## Cr3CoAs4 [Pm]
ML-r2SCAN meta-GGA results
E_form: -0.3 eV per atom

## EuMg3Ni17P8 [P-4m2, #115]
ML-r2SCAN meta-GGA results
compression modulus: 172 GPa

## Sr4Au2N [I4/mmm], N migration by the vacancy mechanism, path: the easiest
ML-r²SCAN on a learned potential's paths results
diffusion barrier: 1.6 eV

## glassy Al2O3-SiO2-La2O3 (molar ratio 54:41.3:4.8)
an ML model of a learned potential results
volumetric mass density: 3.0 g/cm3

## La2MgPd3Al4 [P-4m2, #115], (112) slab
ML-r2SCAN meta-GGA results
electron work function: 3.7 eV

## In0.5625Al0.1875Ga0.25As–AlAs0.5625Sb0.4375 heterointerface grown on InP(001)
ML-HSE06+SOC results
remark: this method failed a lab check
VBM of In0.5625Al0.1875Ga0.25As relative to AlAs0.5625Sb0.4375: 0.0 eV

## SrSi7N10 [Pc, #7], N-on-Si antisite
ML-HSE06 hybrid DFT results
remark: further charges may be stable
(0/-) charge transition level above the VBM: 2.5 eV

## In0.4375Ga0.5625As–In0.25Ga0.75As0.8125P0.1875 heterointerface grown on GaAs(001)
ML-HSE06+SOC results
remark: this method failed a lab check
VBM of In0.4375Ga0.5625As relative to In0.25Ga0.75As0.8125P0.1875: 0.2 eV

## V10Co3Ni2Pt3Au6 [P1, #1], (-121) slab
ML-r2SCAN meta-GGA results
electron work function: 4.6 eV

## rhenium(0001)/lithium aluminate (100)
ML-r²SCAN+rVV10 with HSE06 band edges results
electron Schottky barrier: 2.4 eV

## Si0.46875Ge0.53125/Si0.9375Sn0.0625 on Ge(110)
ML-HSE06+SOC results
remark: this method failed a lab check
VBM of Si0.46875Ge0.53125 relative to Si0.9375Sn0.0625: 0.2 eV

## α-Ga2O3(0001) covered by titanium trialuminide
ML-r²SCAN with HSE06 band edges results
remark: this method failed a lab check
electron Schottky barrier: -0.1 eV